Sc2PdTe (R3m) was studied in ML-r2SCAN+rVV10, where its absorptive part ε_2 of the complex permittivity for 633 nm light equals 9.5.

Y2CoC2 (I4/mmm) was studied in ML-r2SCAN, where its absorptive part ε_2 of the complex permittivity for 633 nm light equals 13.2.

Nb4TiRh5 (Pm) was studied in ML-r2SCAN, where its absorptive part ε_2 of the complex permittivity for 633 nm light equals 32.6.

Within ML-r2SCAN, Ca3Au9Al2 (Immm) is found to have an absorptive part ε_2 of the complex permittivity for 633 nm light of 13.9.

Ti2PtP2 (I4/mcm) was studied in ML-r2SCAN, where its absorptive part ε_2 of the complex permittivity for 633 nm light equals 19.4.

La4IrS3 (I4/mmm) was studied in ML-r2SCAN+rVV10, where its absorptive part ε_2 of the complex permittivity for 633 nm light equals 4.7.

Hf2NbSc3 (P4/mmm) was studied in ML-r2SCAN, where its absorptive part ε_2 of the complex permittivity for 633 nm light equals 16.2.

Within ML-r2SCAN, Co4Ir (I4/m) is found to have an absorptive part ε_2 of the complex permittivity for 633 nm light of 25.4.

Within ML-r2SCAN+rVV10, GaCr3Te6 (P3m1) is found to have an absorptive part ε_2 of the complex permittivity for 633 nm light of 10.8.

Y2Cu2Fe (C2/c) was studied in ML-r2SCAN, where its absorptive part ε_2 of the complex permittivity for 633 nm light equals 17.5.

NiCoGa (P-62m) was studied in ML-r2SCAN, where its absorptive part ε_2 of the complex permittivity for 633 nm light equals 19.9.

Zn10CrCd5Co2As6 (R-3m) was studied in ML-r2SCAN, where its absorptive part ε_2 of the complex permittivity for 633 nm light equals 22.9.

Ba3La2Ir9Rh2 (R3m) was studied in ML-r2SCAN, where its absorptive part ε_2 of the complex permittivity for 633 nm light equals 28.4.

Within ML-r2SCAN, Ti2O2N (P-3m1) is found to have an absorptive part ε_2 of the complex permittivity for 633 nm light of 2.9.

Hf2MnCrPt12 (Pca21) was studied in ML-r2SCAN, where its absorptive part ε_2 of the complex permittivity for 633 nm light equals 30.3.

Nb14CrPt (R3m) was studied in ML-r2SCAN, where its absorptive part ε_2 of the complex permittivity for 633 nm light equals 28.5.

Within ML-r2SCAN, LaPd2 (Cmcm) is found to have an absorptive part ε_2 of the complex permittivity for 633 nm light of 15.2.

TeBiAs (P21/m) was studied in ML-r2SCAN+rVV10, where its absorptive part ε_2 of the complex permittivity for 633 nm light equals 33.9.

MgSc10Ga2 (Fmmm) was studied in ML-r2SCAN, where its absorptive part ε_2 of the complex permittivity for 633 nm light equals 15.1.

MnPd14Ag (P4/mmm) was studied in ML-r2SCAN, where its absorptive part ε_2 of the complex permittivity for 633 nm light equals 18.8.

Within ML-r2SCAN, MgCuSi3 (Cmmm) is found to have an absorptive part ε_2 of the complex permittivity for 633 nm light of 21.2.

Within ML-r2SCAN, SrAg3Pd3Au6 (C2/m) is found to have an absorptive part ε_2 of the complex permittivity for 633 nm light of 13.7.

Sc4Cd5Cu15O16 (Pc) was studied in ML-r2SCAN, where its absorptive part ε_2 of the complex permittivity for 633 nm light equals 4.6.

Within ML-r2SCAN, Y2Zn3Si (Pmc21) is found to have an absorptive part ε_2 of the complex permittivity for 633 nm light of 20.2.

CuInTiSe3 (Cmcm) was studied in ML-r2SCAN, where its absorptive part ε_2 of the complex permittivity for 633 nm light equals 15.7.

NiAsP (P21/c) was studied in ML-r2SCAN, where its absorptive part ε_2 of the complex permittivity for 633 nm light equals 31.3.

Zr6NiP2 (P-62m) was studied in ML-r2SCAN, where its absorptive part ε_2 of the complex permittivity for 633 nm light equals 23.7.

ordered ZrAl0.5Ga1.5 (P-43n) was studied in ML-r2SCAN, where its absorptive part ε_2 of the complex permittivity for 633 nm light equals 22.6.

Within ML-r2SCAN, Nb6Pt2Al (C2/m) is found to have an absorptive part ε_2 of the complex permittivity for 633 nm light of 29.6.

Within ML-r2SCAN, Au4IrIn (P4/mmm) is found to have an absorptive part ε_2 of the complex permittivity for 633 nm light of 18.4.

Within ML-r2SCAN, IrPdCu (P4/nmm) is found to have an absorptive part ε_2 of the complex permittivity for 633 nm light of 28.2.

Hf3AsP2 (P63/mmc) was studied in ML-r2SCAN, where its absorptive part ε_2 of the complex permittivity for 633 nm light equals 15.5.